Rough figures, taken from calculations and perturbed at random

| Crystal | Case | Method | Energy lowering upon pairing, Si_Hf(0) + W_Hf(+1) → Si_Hf–W_Hf(+1) [eV] |
|---|---|---|---|
| monoclinic HfO2 | Si-on-Hf substitution paired with W substituting for Hf at nearest-neighbour distance | approximate HSE06 | 0.56 |